Machine-learning estimates, not calculations

Within ML-predicted r2SCAN+rVV10, Fm-3m Ni(110) on I4/mcm W2B(211) is found to have a work of separation of 4.78 J/m².
P42/mnm ZnF2(100) on Fm-3m NaF(100) was studied in ML-predicted r2SCAN+rVV10, where its work of separation equals 0.57 J/m².
Fd-3m HfMo2(111) on Fm-3m BaO(100) was studied in ML-predicted r2SCAN+rVV10 (remark: this method failed a lab check: work of separation), where its work of separation equals 1.89 J/m².
Ta3N5(110) on tetragonal BaTiO3(110) was studied in ML-predicted r2SCAN+rVV10, where its work of separation equals 1.63 J/m².
Within ML-predicted r2SCAN+rVV10, Cmce Ga(111) on Fm-3m RbI(110) (remark: this method failed a lab check: work of separation) is found to have a work of separation of 0.37 J/m².
Pm-3m CoGa(110) on Pm-3m CuAu3(111) was studied in ML-predicted r2SCAN+rVV10, where its work of separation equals 2.55 J/m².
Within ML-predicted r2SCAN+rVV10, CaPtO3(110) on BaTiF6(11-20) is found to have a work of separation of 0.76 J/m².
Within ML-predicted r2SCAN+rVV10, Bi2Te2Se(0001) on cubic C(110) is found to have a work of separation of 0.94 J/m².
Within ML-predicted r2SCAN+rVV10, TiSi(001) on GdTaO4(11-1) (remark: this method failed a lab check: work of separation) is found to have a work of separation of 1.41 J/m².
SrNbO3(010) on TbAs(100) was studied in ML-predicted r2SCAN+rVV10, where its work of separation equals 2.27 J/m².
LaRh(010) on KInTe2(211) was studied in ML-predicted r2SCAN+rVV10 (remark: this method failed a lab check: work of separation), where its work of separation equals 1.03 J/m².
WN(0001) on LuS(100) was studied in ML-predicted r2SCAN+rVV10, where its work of separation equals 4.37 J/m².
Cs(100) on Rb2CaH4(001) was studied in ML-predicted r2SCAN+rVV10 (remark: this method failed a lab check: work of separation), where its work of separation equals 0.16 J/m².
Within ML-predicted r2SCAN+rVV10, HfB2(0001) on VTc(111) is found to have a work of separation of 4.92 J/m².
Fm-3m NbN(100) on Fm-3m ScSb(100) was studied in ML-predicted r2SCAN+rVV10, where its work of separation equals 1.11 J/m².
Within ML-predicted r2SCAN+rVV10, Pt2Si3(0001) on CuAu(001) is found to have a work of separation of 3.18 J/m².
monoclinic BiVO4(010) on K2SnCl6(100) was studied in ML-predicted r2SCAN+rVV10, where its work of separation equals 0.3 J/m².
Within ML-predicted r2SCAN+rVV10, Al5C3N(0001) on ZnTe(111)B is found to have a work of separation of 0.46 J/m².
Within ML-predicted r2SCAN+rVV10, P4/nmm CuMnAs(100) on Fm-3m Cu(111) is found to have a work of separation of 2.61 J/m².
Fd-3m ZrMo2(100) on I41/a CaWO4(001) was studied in ML-predicted r2SCAN+rVV10 (remark: this method failed a lab check: work of separation), where its work of separation equals 2.23 J/m².
Pm-3m LaMg(100) on Pm-3m Cu3Au(100) was studied in ML-predicted r2SCAN+rVV10, where its work of separation equals 2.48 J/m².
Ni3C(10-14) on CoSi(100) was studied in ML-predicted r2SCAN+rVV10, where its work of separation equals 4.2 J/m².
the interface between Mg(0001) and MoN-terminated MoN(11−20) was studied in ML-predicted r2SCAN+rVV10 (remark: this method has passed no lab check, and failed one on pairs that react), where its work of separation equals 2.35 J/m².
R-3m Ge4As2Te7(0001) on R-3m GaGeTe(0001) was studied in ML-predicted r2SCAN+rVV10, where its work of separation equals 0.29 J/m².
Within ML-predicted r2SCAN+rVV10, the interface between Co(0001) and β-gallia-structured Ga2O3(010) (remark: this method failed a lab check: a work of adhesion's change between two substrates) is found to have a work of separation of 2.11 J/m².
fcc Co(111) on NiB(010) was studied in ML-predicted r2SCAN+rVV10, where its work of separation equals 3.78 J/m².
Amm2 BaTiO3(100) on P4/nmm SnO(001) was studied in ML-predicted r2SCAN+rVV10, where its work of separation equals 0.45 J/m².
Zr2InN(0001) on TiSb2(110) was studied in ML-predicted r2SCAN+rVV10, where its work of separation equals 3.48 J/m².
P4/mmm TiAl(110) on P-43m Cu3NbSe4(100) was studied in ML-predicted r2SCAN+rVV10 (remark: this method failed a lab check: work of separation), where its work of separation equals 1.54 J/m².
AgGaTe2(101) on Ba2ZnO3(001) was studied in ML-predicted r2SCAN+rVV10, where its work of separation equals 0.94 J/m².
TaN(10-10) (P-62m) on monoclinic Ga2O3(100) was studied in ML-predicted r2SCAN+rVV10 (remark: this method failed a lab check: work of separation), where its work of separation equals 2.29 J/m².
the interface between Pt(111) and Mo2C(110) was studied in ML-predicted r2SCAN+rVV10 (remark: this method has passed no lab check, and failed one on pairs that react), where its work of separation equals 4.54 J/m².